These calculated values have been blurred a little, so none is exact.

Result for the gallium dopant replacing germanium at site 4 of atomic plane 4 (coordinated by 2 Ge and 2 Si) at the interface between Si0.5Ge0.5 and amorphous Ti0.50(Si,Ge)0.50, sample 1, approximate HSE06 + SOC level, E_seg relative to the bulk: -0.90 eV.
Next is Se_i in the a-Ti0.50Si0.50 layer of a contact to Si (site 2, coordination 3 Ti + 7 Si, wide sample #2), where approximate r²SCAN (VASP, relaxed) puts the E_seg relative to the bulk at about -2.2 eV.
Based on approximate r²SCAN (VASP, relaxed), the E_seg relative to the bulk for the Se-doped a-Ti0.33Si0.67/Si contact (sample 2, dopant on Si site 2 in plane 1, with 4 Si neighbors) is estimated at about -1.38 eV.
The approximate r²SCAN (VASP, unrelaxed) data give the E_seg relative to the bulk for the Se-doped a-Ti0.33Si0.67/Si contact (sample 2, dopant on Si site 1 in plane 1, with 4 Si neighbors) as -1.19 eV.
Property: E_seg relative to the bulk; system: phosphorus incorporated in the film on the silicon site surrounded by 3 titanium and 2 silicon atoms (site 1) in sample 7 of silicon contacted with amorphous Ti0.50Si0.50; approximate r²SCAN (VASP, relaxed, k points: 4) value: about -0.9 eV.
Going by approximate r²SCAN (VASP, relaxed), the E_seg relative to the bulk for the Sb-doped a-Ni0.50Si0.50/Si contact (sample 3, dopant on Si site 1 in plane 1, with 4 Si neighbors) should be about -1.08 eV.
Our approximate HSE06 + SOC estimate of the E_seg relative to the bulk for substitutional Ga on Si site 5 (2 Ti and 3 Si neighbours) in plane 1 of the a-Ti0.50Si0.50/Si contact (wide sample 9) is about -1.53 eV.
The entry for S_Si in the amorphous layer of the a-Ti0.50(Si,Ge)0.50/Si0.5Ge0.5 contact (wide sample 6, site 1, neighbors: 3 Ge + 1 Si) records the approximate r²SCAN (VASP, unrelaxed) E_seg relative to the bulk as -1.53 eV.
For the E_seg relative to the bulk for selenium incorporated in the film on the germanium site surrounded by 2 nickel and 3 germanium atoms (site 2) in sample 3 of germanium contacted with amorphous Ni0.50Ge0.50, the approximate r²SCAN (Ansatz, on VASP's structure, k points: 4) value is -1.73 eV.
With exchange and correlation described by approximate HSE06 (VASP, unrelaxed), the E_seg relative to the bulk for substitutional Ga on Ge site 1, coordinated by 1 Ti, 2 Ge and 2 Si, in atomic layer 1 of the Si0.5Ge0.5/amorphous Ti0.33(Si,Ge)0.67 interface (sample 4) is -0.85 eV.
Checked the approximate HSE06 + SOC E_seg relative to the bulk for boron incorporated interstitially in an amorphous Ti0.50Si0.50 film contacting Si (site 3 of sample 1, with 1 titanium and 3 silicon neighbors) and got -0.9 eV.
Approximate HSE06 (VASP, unrelaxed, spin orbit: False) | In for Ge in plane 3 (site 3, with 2 Ge and 2 Si as neighbours) at a contact of amorphous Ti0.50(Si,Ge)0.50 on Si0.5Ge0.5, sample 10 | E_seg relative to the bulk | -0.84 eV
When carbon incorporated in the film on the silicon site surrounded by 8 titanium and 1 silicon atoms (site 12) in sample 18 of silicon contacted with amorphous Ti0.50Si0.50 is treated with approximate r²SCAN (Ansatz, unrelaxed), the E_seg relative to the bulk is -0.2 eV.
At the approximate HSE06 + SOC level, the E_seg relative to the bulk for As for Si in plane 2 (site 4, with 1 Ni, 2 Ge and 2 Si as neighbours) at a contact of amorphous Ni0.50(Si,Ge)0.50 on Si0.5Ge0.5, sample 4 is -1.19 eV.
Within the approximate r²SCAN (Ansatz, on VASP's structure) approximation, the E_seg relative to the bulk for P substituting for Si in atomic layer 1 of the interface between amorphous Ti0.50Si0.50 and Si (site 3, coordinated by 4 Ti and 2 Si, sample 7) takes the value about -1.30 eV.
